Formula & Space group & Functional & Result \\
\hline
Mg$_3$HgTe$_4$ & #115 & ML-r2SCAN meta-GGA & optical dielectric constant calculated with r2SCAN 6.3 \\
Ca$_6$Ge$_3$Bi$_2$S$_{21}$ & #164 & ML-HSE06 hybrid DFT & high-frequency dielectric constant 5.4 \\
In$_2$Si$_2$Bi$_2$Pd$_2$O$_{13}$ & #11 & ML-HSE06 hybrid DFT & high-frequency dielectric constant 4.8 \\
C$_{14}$H$_{13}$NO$_7$ & #4 & ML-r2SCAN meta-GGA & optical dielectric constant calculated with r2SCAN 2.8 \\